Machine-learning estimates, not calculations

estimated r2SCAN+rVV10 run on BiVO4 (010) (C2/c) covered by HfW2 (110) (Fd-3m) (remark: this method failed a lab check: work of separation) finished: ideal work of separation (W_sep) = 2.6 J/m2